Properties predicted by machine learning for known or invented materials (not simulated directly):

Formula; Symmetry; Method; Effective hole mass parallel to the ab plane [m₀]
AuGaS2; P3m1; ML-DFT (r2SCAN); 0.70
rhombohedral Fe6TeO12; R-3; ML-DFT (r2SCAN); 5.1
CuCl2; P42/mnm; ML-r²SCAN+rVV10; 2.63
rhombohedral Cs2KAl3F12; R-3m; ML-DFT (r2SCAN); 18.8
tetragonal SrAgSeF; P4/nmm; ML-DFT (r2SCAN); 0.67
rhombohedral NpOCl; R-3m; ML-r²SCAN+rVV10; 7.7
trigonal NaLaMgCl6; P-31c; ML-r²SCAN+rVV10; 10.4
rhombohedral YGaF6; R-3m; ML-DFT (r2SCAN); 2.83